Surrogate-model predictions (not first-principles results).

ML-r2SCAN+rVV10 run on C12H10PdN6O3 (P-1) finished: ΔE to next CB = 0.21 eV